Rough figures, taken from calculations and perturbed at random

Within approximate HSE06, Ca on Hf's site next to Zr on Hf's site in monoclinic HfO2 (space group P21/c) (remark: the host may rearrange around Ca_Hf–Zr_Hf(0)) is found to have a transition level above valence band (0/-2) of 0.7 eV.
F on C's site next to Sc on Si's site in 4H-SiC (space group P63mc) was studied in approximate HSE06, where its transition level above valence band (+1/0) equals 2.03 eV.
Within approximate HSE06, Y on Ca's site next to interstitial F in CaF2 (space group Fm-3m) is found to have a transition level above valence band (+1/0) of 1.71 eV.
Ti on Zr's site next to interstitial F in monoclinic ZrO2 (space group P21/c) was studied in approximate HSE06 (remark: the host may rearrange around Ti_Zr–F_i(0); Ti_Zr–F_i can rearrange into a lower defect), where its transition level above valence band (0/-1) equals 1.2 eV.
Al on Zr's site next to W on Hf's site in HfZrO4 (space group Pc) (an ordered alloy) was studied in approximate HSE06, where its transition level above valence band (+1/0) equals 3.1 eV.
N incorporated on the O sublattice neighboring Li incorporated on the Zn sublattice in monoclinic InGaZnO$_{4}$ (space group P2/m, No. 10) (ordered alloy) was studied in approximate HSE06 (remark: the host may rearrange around Li_Zn–N_O(+6); Li_Zn–N_O(+6) may not be converged; Li_Zn–N_O(+4) has rearranged away from the named sites; Li_Zn–N_O(+4) may not be converged), where its transition level above valence band (+6/+4) equals 0.11 eV.
A vacancy of Be next to a vacancy of O in wurtzite BeO (space group P63mc) was studied in approximate HSE06, where its transition level above valence band (+2/+1) equals 0.55 eV.
H at an interstitial site neighboring F at an interstitial site in wurtzite GaN (space group P6$_{3}$mc, No. 186) was studied in approximate HSE06 (remark: F_i–H_i(+2) can rearrange into a lower defect; F_i–H_i can rearrange into a lower defect), where its transition level above valence band (+2/+1) equals 0.31 eV.
Within approximate HSE06, Y incorporated on the Al sublattice neighboring Li incorporated on the Al sublattice in wurtzite AlN (space group P6$_{3}$mc, No. 186) (remark: the host may rearrange around Li_Al–Y_Al(+2); the host may rearrange around Li_Al–Y_Al(+1)) is found to have a transition level above valence band (+2/+1) of 0.1 eV.
H at an interstitial site neighboring Fe incorporated on the Ga sublattice in β-Ga$_{2}$O$_{3}$ was studied in approximate HSE06, where its transition level above valence band (+1/0) equals 2.97 eV.
Within approximate HSE06, Zr incorporated on the Y sublattice neighboring Zr incorporated on the Y sublattice in C-type Y$_{2}$O$_{3}$ is found to have a transition level above valence band (-1/-2) of 5.66 eV.
Within approximate HSE06, C incorporated on the O sublattice in c-In$_{2}$O$_{3}$ (remark: C_O(+6) may not be converged; the host may rearrange around C_O(+4)) is found to have a transition level above valence band (+6/+4) of 0.89 eV.
Within approximate HSE06, C incorporated on the N sublattice neighboring Be incorporated on the B sublattice in h-BN is found to have a transition level above valence band (+1/0) of 0.32 eV.
C incorporated on the O sublattice neighboring As incorporated on the Si sublattice in alpha-quartz SiO$_{2}$ was studied in approximate HSE06 (remark: As_Si–C_O(+4) may not be converged; As_Si–C_O can rearrange into a lower defect; the host may rearrange around As_Si–C_O(+2); the host may rearrange around As_Si–C_O(+4)), where its transition level above valence band (+4/+2) equals 0.71 eV.
Mg incorporated on the Si sublattice neighboring Al incorporated on the Si sublattice in β-Si$_{3}$N$_{4}$ (space group P6$_{3}$/m, No. 176) was studied in approximate HSE06 (remark: the host may rearrange around Al_Si–Mg_Si(+1)), where its transition level above valence band (+1/0) equals 0.26 eV.
P incorporated on the Si sublattice neighboring F incorporated on the O sublattice in sinoite (Si$_{2}$N$_{2}$O) was studied in approximate HSE06 (remark: some electrons of F_O–P_Si(-4) may be the host's own; F_O–P_Si(-4) may not be converged), where its transition level above valence band (-2/-4) equals 6.16 eV.
Within approximate HSE06, substitutional S neighboring substitutional C in diamond cubic Si (space group Fd$\bar{3}$m, No. 227) is found to have a transition level above valence band (+1/0) of 0.08 eV.
Within approximate HSE06, substitutional Si neighboring substitutional N in diamond-cubic Ge (space group Fd$\bar{3}$m, No. 227) is found to have a transition level above valence band (+1/0) of 0.35 eV.
N incorporated on the O sublattice neighboring Ga incorporated on the Mg sublattice in rocksalt MgO was studied in approximate HSE06, where its transition level above valence band (0/-2) equals 6.78 eV.
N on O's site in alpha-quartz GeO2 (space group P3121) was studied in approximate HSE06, where its transition level above valence band (+1/0) equals 1.55 eV.
Within approximate HSE06, H at an interstitial site neighboring a vacancy on the Ga sublattice in zincblende GaSb (space group F$\bar{4}$3m, No. 216) is found to have a transition level above valence band (-1/-2) of -0.22 eV.
N incorporated on the O sublattice in rutile SnO$_{2}$ was studied in approximate HSE06 (remark: N_O(+4) may not be converged; the host may rearrange around N_O(+4)), where its transition level above valence band (+4/0) equals 0.83 eV.
Si incorporated on the Al sublattice neighboring N incorporated on the O sublattice in corundum (Al$_{2}$O$_{3}$) was studied in approximate HSE06, where its transition level above valence band (0/-2) equals 7.44 eV.